Formula; Space group; System; Functional; Ionization energy [eV]
NaAlO2; I-42d; (101) surface, from the bulk band edges; ML-hybrid DFT (HSE06); 6.89
orthorhombic SnPo2(010); Fdd2; from the bulk band edges; ML-r2SCAN+rVV10; 4.87